formula & space group & system & functional & remark & result \\
\hline
Mg3PaON3 & Pm-3m & - & ML-r2SCAN & - & predicted band gap E$_g$ 1.81 eV \\
olivine-type Mn$_2$SiSe$_4$ & - & - & ML-r2SCAN and PBEsol+U & - & ε$_s$ 13.4 \\
NaBiS$_2$(1 0 0) & P4$_1$2$_1$2 & - & ML-r2SCAN & - & surface energy per unit area 0.28 J m-2 \\
largely disordered BeW/a-HfSiO$_4$ interface, with 7 O/nm² at the interface & - & - & ML-r2SCAN & a learned potential made the glass & unrelaxed W$_{ad}$ 1.43 J m-2 \\
Ca2PdSi3 & P6/mmm & Si and Pd on each other's sites, charge: 0 & ML-r2SCAN & - & antisite pair formation energy (nearby sites) 1.06 eV \\
Sr$_8$YV$_3$O$_{16}$ & P4/m & - & ML-r2SCAN+U & - & G 69 GPa \\
Ge$_2$O$_5$ & P2$_1$2$_1$2$_1$ & - & ML-HSE06 & - & predicted band gap E$_g$ 4.30 eV \\
Hf$_5$ZrZn$_6$ & Immm & - & ML-r2SCAN & - & ΔE$_f$ -0.25 eV atom⁻¹ \\